Surrogate-model predictions

Within estimated DFT-HSE06, a pair made of a scandium substitutional on silicon and interstitial oxygen in 4H-carborundum is found to have a binding energy (positive if they attract) (Sc_Si(-1) + O_i(0) → Sc_Si–O_i(-1)) of 0.73 eV.